Estimated by a model fitted to DFT

Task: estimate the ML-estimated hybrid DFT (HSE06) result for the (Fe_C–Cr_i) defect complex in 4H-SiC (remark: shallow levels aren't counted).
Answer: acceptor ionization energy (0/-) 2.78 eV

Q: What does estimated hybrid DFT (HSE06) give for Mo on Hf's site next to Nb on Hf's site in HfO2 [Pca21]?
A: The E_b (E_F at the CBM, > 0 is attractive) is -1.43 eV.